Machine-learning estimates, not calculations

formula, theory, remark, result
Nb6C5(021) [C2/m] on a Fe(110) [Im-3m] substrate, ML-predicted r2SCAN+rVV10, -, work of separation per unit area 3.17 J/m²
WP2(010) [Cmc2_1] on a La(0001) [P6_3/mmc] substrate, ML-predicted r2SCAN+rVV10, -, work of separation per unit area 2.97 J/m²
PdGa(100) [P2_13] on a Mo3Al2C(100) [P4_132] substrate, ML-predicted r2SCAN+rVV10, -, work of separation per unit area 3.17 J/m²
TiRu(100) [Pm-3m] on a LaS(100) [Fm-3m] substrate, ML-predicted r2SCAN+rVV10, -, work of separation per unit area 2.55 J/m²
Pm-3m ThRh3(100) on R-3m PdCoO2(01-15), ML-predicted r2SCAN+rVV10, -, work of separation per unit area 3.17 J/m²
PbF2(110) [Fm-3m] on a ThCl4(101) [I4_1/amd] substrate, ML-predicted r2SCAN+rVV10, -, work of separation per unit area 0.57 J/m²
P63/mmc Ru(0001) on P4/mmm MnAl(001), ML-predicted r2SCAN+rVV10, -, work of separation per unit area 4.75 J/m²
HgIn(01-12) [R-3m] on a MoP2(010) [Cmc2_1] substrate, ML-predicted r2SCAN+rVV10, -, work of separation per unit area 1.35 J/m²
MoGe2(001) [Pnma] on an YPO4(100) [I4_1/amd] substrate, ML-predicted r2SCAN+rVV10, this method failed a lab check: work of separation, work of separation per unit area 1.18 J/m²
Zr(0001) [P6_3/mmc] on a Ga(111) [Cmce] substrate, ML-predicted r2SCAN+rVV10, -, work of separation per unit area 3.11 J/m²
C2/m Pt3Si(110) on Fm-3m NaCl(100), ML-predicted r2SCAN+rVV10, this method failed a lab check: work of separation, work of separation per unit area 0.48 J/m²
Ta2Te3(20-1) [C2/m] on a GaAs(110) [F-43m] substrate, ML-predicted r2SCAN+rVV10, this method failed a lab check: work of separation, work of separation per unit area 0.26 J/m²
Ru(0001) in contact with CaMoO4(001), ML-predicted r2SCAN+rVV10, this method failed a lab check: a work of adhesion's change between two substrates, interface separation energy 1.07 J/m²
C2/m BaBiO3(10-1) on R-3m B6As(10-11), ML-predicted r2SCAN+rVV10, -, work of separation per unit area 3.38 J/m²
Mg(10-10) [P6_3/mmc] on a KF(100) [Fm-3m] substrate, ML-predicted r2SCAN+rVV10, this method failed a lab check: work of separation, work of separation per unit area 0.34 J/m²
Mo3Ge(111) [Pm-3n] on a NiTe2(0001) [P-3m1] substrate, ML-predicted r2SCAN+rVV10, -, work of separation per unit area 2.77 J/m²